ML-r2SCAN meta-GGA predicts that amorphous 62.7SnO<sub>2</sub>·12.4In<sub>2</sub>O<sub>3</sub>·18.9WO<sub>3</sub>·5.9Al<sub>2</sub>O<sub>3</sub> (remark: a learned potential made the glass) has a static k value of 14.3.

ML-r2SCAN meta-GGA gives amorphous 40.8Nb<sub>2</sub>O<sub>5</sub>·52.1TiO<sub>2</sub>·7SrO (remark: a learned potential made the glass) a static k value of 26.3.

ML-r2SCAN meta-GGA predicts that amorphous Hf<sub>0.76</sub>Y<sub>0.18</sub>La<sub>0.06</sub>O<sub>0.529</sub>N<sub>0.901</sub> (remark: a learned potential made the glass) has a static k value of 24.6.

ML-r2SCAN meta-GGA gives amorphous Si57Mg22Y16B5 oxynitride with 46% N (remark: a learned potential made the glass) a static k value of 10.0.

ML-r2SCAN meta-GGA predicts that amorphous 67.8GeO<sub>2</sub>·14.9In<sub>2</sub>O<sub>3</sub>·17.2WO<sub>3</sub> (remark: a learned potential made the glass) has a static k value of 9.1.

ML-r2SCAN meta-GGA predicts that amorphous Nb57Zr32Te11 oxide (remark: a learned potential made the glass) has a static k value of 22.5.

ML-r2SCAN meta-GGA predicts that amorphous Ge<sub>27</sub>Si<sub>41</sub>Te<sub>32</sub> (remark: a learned potential made the glass) has a static k value of 17.6.

ML-r2SCAN meta-GGA gives amorphous 57.5SnO<sub>2</sub>·26.7Ta<sub>2</sub>O<sub>5</sub>·10.3In<sub>2</sub>O<sub>3</sub>·5.5ZrO<sub>2</sub> (remark: a learned potential made the glass) a static k value of 16.4.